Machine-learning estimates, not calculations

Compound  Theory  Remark  Work of separation [J/m²]
R$\bar{3}$m RbLaO$_2$(10$\bar{1}$4) on Fd$\bar{3}$m MgIn$_2$S$_4$(100)  surrogate r2SCAN+rVV10  -  0.79
R$\bar{3}$m KLaO$_2$(0001) on Immm Sr$_2$PdO$_3$(001)  surrogate r2SCAN+rVV10  -  0.28
Fm$\bar{3}$m TbTe(100) on P4$_2$/mnm MnO$_2$(100)  surrogate r2SCAN+rVV10  this method failed a lab check: work of separation  2.56
P$\bar{4}$m2 AlInAs$_2$(100) [zincblende (110)] on Pm$\bar{3}$m BaZrO$_3$(100)  surrogate r2SCAN+rVV10  -  1.06